Values estimated by a neural network

Within ML-r²SCAN on a learned potential's paths, O hopping between interstitial positions in Pd2AlO6 (space group P4_2/mnm) (path: the easiest) is found to have a migration energy of 0.9 eV.